However they are worded, all statements below give machine-learned estimates of the named method's results, not calculations or measurements. Some random noise has been added.

ML-predicted r2SCAN meta-GGA relaxed separation work (lower of the values for leaving the impurity on the film or on the substrate) for Ir(001)/scheelite-structured LiYF4(112) with 1.3e15 F atoms per square centimetre between film and substrate (remark: not checked against measurements): about 0.5 J m-2.
Estimated interfacial work of separation (both surfaces relaxed, impurity retained by the one that binds it more strongly) for RuAl(110) on rhenium diboride-structured ReB2(11-20) with 4.0 O atoms per square nanometre where the two meet (remark: not checked against measurements) (ML-predicted r2SCAN meta-GGA): 3.1 J m-2.
For the Tl(0001)-on-O-terminated delafossite-structured PtCoO2(0001) interface carrying an amount of Mg equivalent to 1.22 ML (remark: this method has passed no lab check, and failed one on pairs that react), the relaxed interfacial work of separation at the ML-predicted r²SCAN+rVV10 level of theory is 1.9 J m-2.
The ML-predicted r2SCAN meta-GGA data give the film-substrate work of separation (including relaxation, with the impurity remaining on the surface where it is more stable) for the Rh(111)/ZrO2(-111) (baddeleyite type) interface after the addition of 0.65 ML of Cl (remark: not checked against measurements) as 0.1 J m-2.
The ML-predicted r2SCAN meta-GGA prediction for the work of separation (relaxed separated slabs minus the joined interface, per unit area, with the impurity on its preferred side) of the Cu3Au(111)/fluorite-structured CaF2(111) junction incorporating 12.4 atoms of S per square nanometre (remark: not checked against measurements) is 0.13 J m-2.
